Estimates, from a fitted model

Columns: ML-estimated band gap energy [eV]; ML-estimated formation energy [eV/atom]
Na1.2Y0.19Nb0.81Cl6, 2.9, -1.70
Tl0.256Cs0.064Bi2Se3, 0.49, -0.35
BaSr3N2O, 1.5, -1.41
KHg4Ga5Se12, 1.8, -0.62
SrLaAlS4, 3.5, -2.11
BiY(SbO4)2, 3.3, -2.10
Ti6P3N13, 1.7, -1.18
tetragonal Ba2ZnO2Br2 [I4/mmm], 3.6, -2.53
CaCrO4Y, 3.2, -3.25
Tb2Cs2S6Pt, 1.9, -1.63
BBr, 4.5, -0.33
cubic KCl0.29Br0.71 [Fm-3m], 7.3, -2.10
LaNO3, 3.7, -2.00
NaSmS3, 2.3, -1.63
orthorhombic Li0.95Zn0.03Ge1.97In0.05N3 [Cmc21], 3.7, -0.48
In0.94Al0.06P, 1.5, -0.37
Na2ReH9, 5.4, -0.18
Tl1.94K0.06SnAs2S6, 1.7, -0.36
BaSn0.95Hf0.05O3, 3.5, -2.64
Be2CdTe3, 2.7, -0.43
Ce3Si2Se8Br, 2.1, -1.55
BaAl4Hg2Se9, 2.5, -1.03
Tl2SnS2.35Se0.65, 1.5, -0.44
Cs3Sn2P5O18, 5.4, -2.45